Rough figures, taken from calculations and perturbed at random

## silicon, complex of In at a site normally held by Si and the Sn-on-Si substitution at nearest-neighbour separation
approximate HSE06 results
0/-1 ionization level above the VBM: 0.1 eV

## orthorhombic YF3, K_int in the +1 charge state
approximate HSE06 results
rate-limiting migration barrier (along [0 1 0]): 0.31 eV

## wurtzite ZnO, nearest-neighbor pair of a vacancy on the Zn site and an In_Zn substitution
approximate HSE06 results
charge-conserving binding energy for In_Zn(+1) + v_Zn(-2) → In_Zn–v_Zn(-1): 1.41 eV

## monoclinic ZrO2, substitutional Cl on the O sublattice next to Nb substituting for Zr
approximate HSE06 results
+4/+2 level below the conduction band minimum: 5.17 eV

## α-Al2O3, vacant Al site beside a Cl atom occupying an O site
approximate HSE06 results
remark: Cl_O–v_Al can rearrange into a lower defect; v_Al can rearrange into a lower defect
binding energy at E_F = mid-gap: 3.15 eV

## HfZrO4 in Pc, vacant zirconium site beside tantalum substituting for hafnium, an ordered alloy
approximate HSE06 results
remark: Ta_Hf–v_Zr(+1) can rearrange into a lower defect; the host may rearrange around Ta_Hf–v_Zr(+1); Ta_Hf–v_Zr can rearrange into a lower defect; v_Zr(0) can rearrange into a lower defect; the host may rearrange around v_Zr(0); v_Zr can rearrange into a lower defect
binding energy associated with Ta_Hf(+1) + v_Zr(0) → Ta_Hf–v_Zr(+1): 0.32 eV

## bulk 2H-WS2, nearest-neighbor pair of a vacancy on the W site and N substituting for S
approximate HSE06 results
remark: N_S–v_W(-3) may not be converged
reaction energy gain for N_S(-1) + v_W(-2) → N_S–v_W(-3): -1.15 eV

## zinc-blende GaAs in F-43m, Mg on Ga's site next to Zn on Ga's site
approximate HSE06 results
binding energy at E_F = the conduction band's bottom: -0.38 eV

## In2O3, vacancy-mediated Si_In (V_In partner) with charge -2, bixbyite
approximate HSE06 results
hopping barrier for long-range diffusion (in all three dimensions): 1.45 eV

## zinc-blende SiGe in F-43m, P substituting for Si and Sb substituting for Si on neighbouring sites, an ordered alloy
approximate HSE06 results
remark: P_Si(+1) can rearrange into a lower defect
binding energy when E_F lies at the valence band's top: -0.17 eV

## monoclinic HfO2 in P21/c, nearest-neighbor pair of Ta in place of one Hf atom and a La_Hf substitution
approximate HSE06 results
remark: the host may rearrange around La_Hf–Ta_Hf(+2); the host may rearrange around La_Hf(+1)
complex binding energy, La_Hf(+1) + Ta_Hf(+1) → La_Hf–Ta_Hf(+2): 0.24 eV

## La₂O₃ (lanthana) in No. 164, interstitial vanadium diffusion, hexagonal, net charge +5
approximate r2SCAN results
remark: The lowest form's or the saddle's largest moves, in the smaller cell and then in HSE06, add up to over 0.8 Å, so HSE06's value is less sure
2D migration barrier in the (0 0 1) plane: 1.45 eV

## Si2N2O, W interstitial [+2], orthorhombic, unpaired electrons: 2
approximate r2SCAN results
remark: If the spin changes on the way, to 4 unpaired electrons, the barrier in r2SCAN could be as low as 0.76 eV; If the spin changes on the way, to 4 unpaired electrons, the barrier in HSE06 could be as low as 0.77 eV
kinetic barrier to long-range diffusion (along [0 0 1]): 0.8 eV

## quartz (SiO2) in P3221, As_Si-B_Si complex
approximate HSE06 results
transition level above valence band (+1/0): 0.25 eV

## rutile TiO2, interstitial La atom in charge state +3
approximate HSE06 results
remark: The r2SCAN search in the smaller supercell gave a path whose top lies 0.3 eV above this path's highest saddle in that same cell; r2SCAN's barrier changed by -0.38 eV from the smaller supercell to the larger, so it may not be converged in the cell's size; In r2SCAN a form with the displaced host atom further from the guest, or the host further rearranged, lies up to 0.7 eV below the lowest compact form
diffusion barrier (in all three dimensions): 1.06 eV

## wurtzite BeO, +2 state of Ca_i
approximate HSE06 results
remark: r2SCAN's barrier changed by +0.30 eV from the smaller supercell to the larger, so it may not be converged in the cell's size
migration barrier (within the (0 0 1) plane): 2.08 eV